Estimates, from a fitted model

Table. ML-estimated characteristic Debye temperature [K].
H3LiO8SiTi2 | 559
K2PtSn2 | 175
BaZn2SnSe4 | 211
Re0.82Pd0.18 | 399
CeCdNi | 207
Sr2Al2Li2OF10 | 447
ErCdGe | 271
Sr8Ga19.61Si26.39 | 361
PtOS | 246
Sr0.3Yb0.7Co2Ge9 | 331
Y2Ni2Pb | 237
CeTaSi3 | 354
CaAg2P2 | 271
Y3Fe | 231
Y9Mo4As8O | 305
LaGa2Ge2 (P-3m1) | 273
Hf5Al3 | 293
Ta0.87Zr0.13 | 242
PtP2S6 | 217
IrAl4 | 407
B0.99C0.01 | 1431
LaRh2Se0.8As1.2 (P4/nmm) | 281
Ho2.04RhMg2.96 | 243
ScAlH12C4 (P21/c) | 387
LiBa2LaTi4O12 | 481
BaP4Au1.6Ni0.4 | 221
Ca3Hf2O7 | 502
Ti2C3 | 842
BReGe | 534
Rh3P | 336
Zr6SnBi2 | 228
MgCu2GeSe4 | 256